{"compound": "SrHf3N4", "space_group": "No. 194", "method": "ML-r2SCAN meta-GGA", "interband imaginary permittivity ε″ at 5 eV": 4.27}
{"compound": "Ca3Ga4P2", "space_group": "No. 189", "method": "ML-r2SCAN meta-GGA", "interband imaginary permittivity ε″ at 5 eV": 6.63}
{"compound": "CdVSe5", "space_group": "No. 63", "method": "ML-r2SCAN+rVV10", "interband imaginary permittivity ε″ at 5 eV": 6.79}
{"compound": "Y4LiN2", "space_group": "Cmcm", "method": "ML-r2SCAN meta-GGA", "interband imaginary permittivity ε″ at 5 eV": 5.24}
{"compound": "CaMnCoSb2", "space_group": "No. 8", "method": "ML-r2SCAN meta-GGA", "interband imaginary permittivity ε″ at 5 eV": 8.31}
{"compound": "Y3Ag5Al6", "space_group": "Immm", "method": "ML-r2SCAN meta-GGA", "interband imaginary permittivity ε″ at 5 eV": 6.69}
{"compound": "Ru2InSb5", "space_group": "No. 36", "method": "ML-r2SCAN+rVV10", "interband imaginary permittivity ε″ at 5 eV": 12.2}
{"compound": "BaCuZnCa2", "space_group": "No. 107", "method": "ML-r2SCAN meta-GGA", "interband imaginary permittivity ε″ at 5 eV": 3.08}
{"compound": "Ba4La3YSe8", "space_group": "No. 31", "method": "ML-r2SCAN+rVV10", "interband imaginary permittivity ε″ at 5 eV": 6.24}
{"compound": "Ta2Pt", "space_group": "No. 139", "method": "ML-r2SCAN meta-GGA", "interband imaginary permittivity ε″ at 5 eV": 13.3}
{"compound": "LaPd4Al2", "space_group": "No. 136", "method": "ML-r2SCAN meta-GGA", "interband imaginary permittivity ε″ at 5 eV": 6.01}
{"compound": "Zn3Sn4O12", "space_group": "No. 204", "method": "ML-r2SCAN meta-GGA", "interband imaginary permittivity ε″ at 5 eV": 2.11}
{"compound": "HfMg2Zr3Cd3Os4", "space_group": "No. 107", "method": "ML-r2SCAN meta-GGA", "interband imaginary permittivity ε″ at 5 eV": 11.5}
{"compound": "Sr3Pt2Bi4", "space_group": "No. 12", "method": "ML-r2SCAN+rVV10", "interband imaginary permittivity ε″ at 5 eV": 6.90}
{"compound": "LaRu2Si2", "space_group": "I4/mmm", "method": "ML-r2SCAN meta-GGA", "interband imaginary permittivity ε″ at 5 eV": 9.3}
{"compound": "S5Zn4Si", "space_group": "No. 123", "method": "ML-r2SCAN meta-GGA", "interband imaginary permittivity ε″ at 5 eV": 6.94}
{"compound": "Mg4Cu2Zn3", "space_group": "No. 12", "method": "ML-r2SCAN meta-GGA", "interband imaginary permittivity ε″ at 5 eV": 2.51}
{"compound": "Hf3Zr5Ti5", "space_group": "No. 6", "method": "ML-r2SCAN meta-GGA", "interband imaginary permittivity ε″ at 5 eV": 7.66}
{"compound": "Ba5CoSn2", "space_group": "No. 55", "method": "ML-r2SCAN+rVV10", "interband imaginary permittivity ε″ at 5 eV": 4.31}
{"compound": "Mg3Ni10Ag3", "space_group": "C2/m", "method": "ML-r2SCAN meta-GGA", "interband imaginary permittivity ε″ at 5 eV": 5.31}
{"compound": "Cu3Pt4Si2", "space_group": "No. 12", "method": "ML-r2SCAN meta-GGA", "interband imaginary permittivity ε″ at 5 eV": 7.22}
{"compound": "Zr5Si2C3", "space_group": "No. 166", "method": "ML-r2SCAN meta-GGA", "interband imaginary permittivity ε″ at 5 eV": 8.9}
{"compound": "Sc6InO4", "space_group": "Cmcm", "method": "ML-r2SCAN meta-GGA", "interband imaginary permittivity ε″ at 5 eV": 4.53}
{"compound": "Ba3CoAu3", "space_group": "No. 44", "method": "ML-r2SCAN meta-GGA", "interband imaginary permittivity ε″ at 5 eV": 4.79}
{"compound": "YbCo2Si4", "space_group": "No. 62", "method": "ML-r2SCAN meta-GGA", "interband imaginary permittivity ε″ at 5 eV": 12.9}
{"compound": "CoSn3", "space_group": "R-3m", "method": "ML-r2SCAN+rVV10", "interband imaginary permittivity ε″ at 5 eV": 7.09}
{"compound": "Pd3Se2", "space_group": "C2/c", "method": "ML-r2SCAN+rVV10", "interband imaginary permittivity ε″ at 5 eV": 5.35}
{"compound": "SrPtFeGa2", "space_group": "No. 119", "method": "ML-r2SCAN meta-GGA", "interband imaginary permittivity ε″ at 5 eV": 5.68}
{"compound": "Mg2CoSnGePt", "space_group": "No. 123", "method": "ML-r2SCAN meta-GGA", "interband imaginary permittivity ε″ at 5 eV": 8.18}
{"compound": "Ba6SnAs8IrO2", "space_group": "P4mm", "method": "ML-r2SCAN+rVV10", "interband imaginary permittivity ε″ at 5 eV": 6.82}
{"compound": "CaZnGa5", "space_group": "No. 123", "method": "ML-r2SCAN meta-GGA", "interband imaginary permittivity ε″ at 5 eV": 4.04}
{"compound": "Ti5NbCo4", "space_group": "No. 123", "method": "ML-r2SCAN meta-GGA", "interband imaginary permittivity ε″ at 5 eV": 9.7}